Surrogate-model predictions

The +3 state of the interstitial Nb atom in MoS2 (P63/mmc) (bulk 2H) was studied in ML-estimated r2SCAN, where its migration barrier equals 1.53 eV.

C migration by the interstitial mechanism in In2O3 (Ia-3) (bixbyite, charge +4) was studied in ML-HSE06, where its energy barrier for diffusion (excluding formation) equals 1.82 eV.